{"compound": "monoclinic Ba₄Sn₂SbVO₁₃", "space_group": "C2", "method": "ML-HSE06", "estimated direct gap Eg^dir [eV]": 3.37}
{"compound": "orthorhombic Fe₂Mn₃NF₁₁", "space_group": "Pmmm", "method": "ML-r2SCAN+U", "estimated direct gap Eg^dir [eV]": 0.87}
{"compound": "orthorhombic InCu₂I₃", "space_group": "Cmcm", "method": "ML-vdW-DF3-opt2", "estimated direct gap Eg^dir [eV]": 1.47}
{"compound": "rhombohedral Cu₂TlLaO₄", "space_group": "R3̄m", "method": "ML-HSE06", "estimated direct gap Eg^dir [eV]": 2.32}
{"compound": "hexagonal Pb₂Cl₃Br", "space_group": "P6̄m2", "method": "ML-r2SCAN+rVV10", "estimated direct gap Eg^dir [eV]": 3.56}
{"compound": "monoclinic Bi₄GaTi₄Ba₃B₃O₂₃", "space_group": "Cc", "method": "ML-HSE06", "estimated direct gap Eg^dir [eV]": 4.03}
{"compound": "rhombohedral Sn₂Cd₃Hf₄Ca₃O₁₈", "space_group": "R3̄c", "method": "ML-r2SCAN+U", "estimated direct gap Eg^dir [eV]": 3.41}
{"compound": "monoclinic Cr₄Cs₂S₁₃", "space_group": "P2₁/c", "method": "ML-r²SCAN", "estimated direct gap Eg^dir [eV]": 1.34}